Estimates for ideal, clean interfaces

* tetragonal InBi (001)/NaTl-type LiGa (100): estimated r2SCAN+rVV10 work of separation 0.9 J/m²
* Cmcm ScGe(111) on I4/mmm In(110): estimated r2SCAN+rVV10 work of separation 1.27 J/m²
* P4/mmm TiAl(101) on P-62m Pt2Ge(11-21): estimated r2SCAN+rVV10 work of separation 3.99 J/m²
* tetragonal BaNb4O6 (100)/hexagonal C (0001): estimated r2SCAN+rVV10 work of separation 0.88 J/m²
* cubic ScSb (100)/tetragonal Hf3Te2 (001): estimated r2SCAN+rVV10 work of separation 0.34 J/m²
* hexagonal ScTe (10-10)/cubic CoAl (110): estimated r2SCAN+rVV10 work of separation 1.31 J/m²
* Pm-3m AuZn(110) on R-3m HgIn(10-14): estimated r2SCAN+rVV10 work of separation 1.54 J/m²
* cubic ZrRh3 (110)/tetragonal Ni3P (110): estimated r2SCAN+rVV10 work of separation 3.46 J/m²
* body-centered tetragonal In (101)/cubic Fe (100): estimated r2SCAN+rVV10 work of separation 2.76 J/m²
* cubic Ca (100)/cubic NdSe (100): estimated r2SCAN+rVV10 work of separation 0.78 J/m²
* tetragonal Sn (100)/cubic CaF2 (111): estimated r2SCAN+rVV10 (remark: this method failed a lab check: work of separation) work of separation 0.3 J/m²
* P42/mnm NiF2(100) on Fm-3m PrN(100): estimated r2SCAN+rVV10 work of separation 0.78 J/m²
* orthorhombic IrGe (001)/β′-TaRu (111): estimated r2SCAN+rVV10 work of separation 4.07 J/m²
* cubic ScSb (100)/orthorhombic CaBr2 (100): estimated r2SCAN+rVV10 (remark: this method failed a lab check: work of separation) work of separation 0.46 J/m²
* orthorhombic W2C (010)/CsCl-type NdHg (111): estimated r2SCAN+rVV10 work of separation 3.55 J/m²
* Ru(0001) on MoSi2(001) (molybdenum disilicide structure): estimated r2SCAN+rVV10 (remark: this method has passed no lab check, and failed one on pairs that react) work of separation 4.68 J/m²
* rhombohedral ZnSnF6 (01-12)/tetragonal Ag2BaGeS4 (110): estimated r2SCAN+rVV10 work of separation 0.4 J/m²
* tetragonal TiAl (001)/tetragonal BaMoO4 (101): estimated r2SCAN+rVV10 (remark: this method failed a lab check: work of separation) work of separation 1.84 J/m²
* tetragonal BaNb4O6 (001)/trigonal Ge2As2Te5 (0001): estimated r2SCAN+rVV10 (remark: this method failed a lab check: work of separation) work of separation 0.72 J/m²
* Fm-3m AcH2(110) on R-3c Ga2O3(0001): estimated r2SCAN+rVV10 (remark: this method failed a lab check: work of separation) work of separation 2.1 J/m²
* cubic Yb (111)/tetragonal MoSi2 (101): estimated r2SCAN+rVV10 work of separation 2.61 J/m²
* cubic Ir (111)/tetragonal TiAl (101): estimated r2SCAN+rVV10 work of separation 5.54 J/m²
* Fm-3m Pb(100) on I4/mmm TiH2(101): estimated r2SCAN+rVV10 work of separation 1 J/m²
* trigonal IrGe4 (0001)/hexagonal MoTe2 (0001): estimated r2SCAN+rVV10 (remark: this method failed a lab check: work of separation) work of separation 0.77 J/m²